A fitted model's guesses for real and hypothetical materials (not calculations).

According to ML-r2SCAN with HSE06's shift, amorphous 83Y2O3–17Nb2O5 (mol%) (remark: a learned potential made the glass; this method failed a lab check) has an estimated Tauc gap of 4.58 eV.
According to ML-r2SCAN with HSE06 band edges, TiPt3 on Ge(001) (remark: this method failed a lab check) has an n-type barrier height of 0.59 eV.
According to ML-r²SCAN, ScTa4Ti7Ge4 (R-3m) has a plasma frequency of 2.61 eV.
According to ML-r2SCAN+rVV10, cubic LaZn(110) on monoclinic AlNbO4(110), lattice match 2 (remark: this method failed a lab check) has a W_sep of 1.73 J/m2.
According to ML-r2SCAN+rVV10, CsCd3Br7 (P-4) has a mh of 3.06 m_e.
According to ML-r2SCAN+rVV10, Ge6MoN6O6 (P-1) has a mh of 3.8 m_e.
According to ML-r2SCAN+rVV10, a TiN(100) contact to 1L-MoSSe (S side down) has an unrelaxed W_sep of 0.82 J/m2.
According to ML-r2SCAN+rVV10, Ca2CuAl (111) (Fm-3m) has a surface energy σ of 0.75 J/m2.
According to ML-r2SCAN with HSE06 band edges, cobalt on the zinc site in MgZn3O4 (Cm) (Δμ at the growth limit of lowest defect ΔHf) (remark: further charges may be stable) has an energy of defect formation with the Fermi level at the gap centre of 0.09 eV.
At the ML-r²SCAN level, AuCu3 deposited on 4H-SiC(000-1) shows a specific interfacial energy of 1.63 J/m2.
At the ML-r2SCAN+rVV10 level, Sr18MgNi2Pd2Au (010) (P2_1/c) shows a surface energy σ of 0.49 J/m2.
At the ML-r2SCAN+rVV10 level, a-Sb20Te72Se8 (remark: a learned potential made the glass) shows a Young's modulus (Y) of 20.3 GPa.
At the ML-r2SCAN+rVV10 with HSE06 band edges level, monolayer TiS3 on Sn(101) (remark: this method failed a lab check) shows an n-type barrier height of 0.22 eV.
According to ML-r2SCAN+rVV10, amorphous 55.7HfO2–30.7TiO2–13.6Al2O3 (mol%) (remark: a learned potential made the glass) has a dens. of 6.81 g/cm3.
At the ML-r²SCAN level, a neutral vacant silicon site in tetragonal pentavanadium trisilicide (Si-rich conditions) shows a formation energy E_f of 3.07 eV.
At the ML-r2SCAN+rVV10 level, a Sb(01-12) contact to 1L-MoSi2N4 shows an unrelaxed W_sep of 0.31 J/m2.
At the ML-r²SCAN level, Al6Cd5In4S20 (Imma) shows an electron effective mass m* of 0.266 m_e.
At the ML-r2SCAN+rVV10 level, a Tl(10-10) contact to 1L-BiOBr shows an unrelaxed W_sep of 0.31 J/m2.
According to ML-r2SCAN with hybrid band edges, a-Al0.8Y0.2O1.29N0.14 on top of InP (remark: a learned potential made the glass; this method failed a lab check) has a ΔEc (Al0.8Y0.2O1.29N0.14 minus InP) of 2.67 eV.
According to ML-r2SCAN+rVV10, orthorhombic RuP2(101) on hexagonal WS2(0001) (remark: this method failed a lab check) has a W_sep of 0.59 J/m2.
At the ML-r²SCAN level, HgAs2 (11-1) (C2/m) shows a WF of 4.64 eV.
According to ML-r2SCAN+rVV10, AsS2 (C2) has a mh of 0.95 m_e.
At the ML-r2SCAN+rVV10 level, amorphous 81ZnO–12.5Al2O3–6.5Nb2O5 (mol%) (remark: a learned potential made the glass) shows a dens. of 4.96 g/cm3.
According to ML-r²SCAN, AuLa3 (P4/mmm) has a bulk resistivity at room temperature of 77 μΩ cm.
At the ML-r²SCAN level, Mg5Pt11Ni2 (113) (P4/mmm) shows a surface energy σ of 1.69 J/m2.
At the ML-r²SCAN level, K2Cu2ThSe4 (C2/m) shows a K0 of 33.3 GPa.
At the ML-HSE level, VBiO4 (P21/c) shows a high-frequency dielectric constant of 4.90.
At the ML-r2SCAN+rVV10 level, fcc Al(111) on cubic SnF3(100) (remark: this method failed a lab check) shows a W_sep of 0.53 J/m2.
According to ML-r²SCAN, VRh2Pt3 (Fddd) has a shear elastic modulus of 120 GPa.
According to an ML model of a learned potential, a-As45Ga9S46 has a dens. of 3.49 g/cm3.
At the ML-r2SCAN with HSE06 band edges level, a vacant nitrogen site in B3AlN4 (Pm) (Δμ at the growth limit of lowest defect ΔHf) (remark: further charges may be stable) shows an energy of defect formation with the Fermi level at the gap centre of 2.90 eV.
At the ML-r2SCAN+rVV10 level, W(110) on TiSi-ended Ti5Si3(0001) (Mn5Si3 structure) (remark: this method failed a lab check) shows a W_sep of 4.55 J/m2.